# Surrogate-model predictions for real and hypothetical materials

| formula | method | remark | Vth change [V] |
|---|---|---|---|
| amorphous SiO2/HfO2 with a mixed-oxide dipole layer (75% Ta, 25% Pb) | ML-r²SCAN | a learned potential made the glass; this method failed a lab check; the HfO2 is largely crystalline | -0.38 |